Estimates, from a fitted model

Columns: ML-estimated band gap [eV]; ML-estimated highest zone-center phonon frequency [cm⁻¹]; ML-estimated Hill shear modulus [GPa]; ML-estimated static dielectric constant
NbIrS4 | 1.06, 430, 34.6, 17
Y0.36Eu0.64Pt3S4 | 0.81, 383, 35.5, 16
K2NaCr0.3Ga0.7F6 (Fm-3m) | 4.74, 563, 27.4, 6.1
MnH3.8Cl0.2N2 (I41/acd) | 3.78, 3098, 17.2, 6.8
Gd3WO6Br3 | 3.40, 751, 41.2, 17
In0.99Cu0.01Te2 | 0.81, 172, 13.3, 28
Cs7P7Pb3Se12S12 | 2.10, 601, 8.2, 11
HoFe0.94Cr0.06O3 | 2.07, 655, 84, 27
La5Cu6.33S2.8Se4.2O4 | 2.15, 484, 37.2, 19
MoO0.22Se1.78 | 1.43, 492, 34.4, 14
RuAs4 | 0.31, 309, 83, 27
Ca3Cu3As4Se16 (P21/c) | 1.26, 293, 14.8, 14
NiNb1.96V0.04O6 | 2.74, 886, 75, 22
GaScF6 | 8.85, 649, 34.9, 6.6
Al4GeC4 | 2.25, 858, 105, 14
Cu2ZnSnS3.09Se0.91 (I-4) | 1.41, 342, 28.5, 11
La4Fe(AsS5)2 (Pbcm) | 1.32, 392, 26.4, 18
AgHgBi0.1As0.9S3 | 1.88, 373, 13.8, 20
Rb3Ir2S3 | 1.50, 393, 18.3, 8
Sm2Ge0.98Si0.02B2O8 (Pbcn) | 5.62, 1196, 77, 12
MgGa2SiAs3.6Sb0.4 | 1.62, 397, 34.8, 13
GdB(CrO4)2 | 2.09, 1171, 33.9, 10
NaIn5Se8 (P-42m) | 1.75, 252, 12.8, 11
HoN0.85C0.15 | 1.33, 440, 114, 41